- SrGe6C8 [Imm2]: ML-r2SCAN optical dielectric constant 7.21
- amorphous Ge5Sb22Se50Te23: ML-r²SCAN+D3 (remark: a learned potential made the glass) estimated bandgap without tail states 1.14 eV
- Zn3Fe2GeS8 [Aem2, orthorhombic]: ML-r²SCAN+rVV10 ΔHf -0.63 eV/atom
- Na2Mn(CO3)(SiO4) [P21/m]: ML-r²SCAN+U estimated band gap Eg 1.75 eV
- Zn dissolved in Mo at 450 K: ML-r2SCAN grain-boundary segregation free energy ΔG_seg -0.56 eV
- LiC6F5 [Cmcm, orthorhombic], Va_F: ML-DD-RSH-CAM (remark: further charges may be stable) charge-state transition level (-1/0) referenced to the VBM 5.04 eV
- SiYTiTaOx glass (Si:Y:Ti:Ta = 73:15:7:5): ML-HSE06 (remark: a learned potential made the glass) estimated gap with tail states 4.95 eV
- amorphous SiMgOxNy (Si:Mg = 50:50, O:N = 95:5): ML-r²SCAN+rVV10 (remark: a learned potential made the glass) density 2.79 g/cm³
- PrMg(110) contact to BaMg2P2(0001): ML-r²SCAN+rVV10 with HSE06 band edges (remark: this method failed a lab check; 4f levels left out) n-type Schottky barrier 0.16 eV
- Ba3BiNO3(1 0 0) [P2_1, monoclinic]: ML-r²SCAN+rVV10 E_surf 0.44 J m⁻²
- MgAl2Sb2Se4 [P-3m1, trigonal]: ML-r2SCAN average LTC at room temperature excluding isotope scattering, from r2SCAN Boltzmann transport calculations 5.3 W/(m K)
- nickel titanium oxide (Ni6TiO8) [Fm-3m, cubic], evaluated at temperature T = 300 K: ML-r2SCAN lattice contribution to thermal conductivity in the isotopically pure limit 12.9 W/(m K)
- PrHfC2BrO7 [P-1, triclinic]: ML-r²SCAN+rVV10 (remark: without LO-TO splitting) ω_max(Γ) 1586 1/cm
- Ti8Ga4Co7Pt intermetallic [Pmmm, orthorhombic]: ML-r2SCAN bulk modulus 161 GPa
- Zr2CuIn3 intermetallic [Fmmm, orthorhombic]: ML-r2SCAN unscreened plasma frequency 2.88 eV
- Nb5Br6Cl9O5 [P2_12_12_1, orthorhombic]: ML-r2SCAN (remark: without LO-TO splitting) ω_max(Γ) 881 1/cm